Estimated by a model fitted to DFT

orthorhombic V3B4(001) on a cubic NbRuSb(110) substrate by ML-estimated r2SCAN+rVV10 (remark: this method failed a lab check: work of separation) → work per unit area to separate the interface into two free surfaces 3.83 J/m²
Re(0001) on NbC(110) (rock salt structure) by ML-estimated r2SCAN+rVV10 (remark: this method has passed no lab check, and failed one on pairs that react) → reversible work per unit area to separate the interface into two free surfaces 5.27 J/m²
I4/mmm In(101) on P4/nmm LaOCl(001) by ML-estimated r2SCAN+rVV10 (remark: this method failed a lab check: work of separation) → work per unit area to separate the interface into two free surfaces 0.28 J/m²
A15 W(110) on a monoclinic HfTe3(001) substrate by ML-estimated r2SCAN+rVV10 → work per unit area to separate the interface into two free surfaces 2.07 J/m²